* Fm-3m HoAs(100) on Pna21 BeSiN2(010): ML-r2SCAN+rVV10 (remark: this method failed a lab check) interface separation energy 1.2 J/m2
* I4/mmm Na2HgO2(001) on Pm-3m SrTiO3(110): ML-r2SCAN+rVV10 (remark: this method failed a lab check) interface separation energy 0.4 J/m2
* P6/mmm TaB2(0001) on P4/nmm AgLaOS(001): ML-r2SCAN+rVV10 (remark: this method failed a lab check) interface separation energy 2.3 J/m2
* film of hexagonal Cr2AlC(0001) on zinc-blende BN(110): ML-r2SCAN+rVV10 (remark: this method failed a lab check) interface separation energy 3.2 J/m2
* film of TiSi2(010) [Cmcm] on D03 Fe3Si(110), fit 3: ML-r2SCAN+rVV10 (remark: this method failed a lab check) interface separation energy 4.0 J/m2
* film of cubic AlAs(110) on rhombohedral CuAlO2(01-12): ML-r2SCAN+rVV10 (remark: this method failed a lab check) interface separation energy 0.7 J/m2
* film of monoclinic ScAl3N4(010) [wurtzite (11-20)] on cubic BaSnO3(110): ML-r2SCAN+rVV10 (remark: this method failed a lab check) interface separation energy 1.9 J/m2
* R-3c Al2O3(11-23) on Pnma GeS(100): ML-r2SCAN+rVV10 (remark: this method failed a lab check) interface separation energy 0.8 J/m2